ML-HSEsol gives TlBiS2 (Fd-3m) (remark: without LO-TO splitting) a highest zone-center phonon frequency of 210 cm-1.

ML-r²SCAN gives Na3ScV2O8 (P-3m1) (remark: without LO-TO splitting) a highest zone-center phonon frequency of 978 cm-1.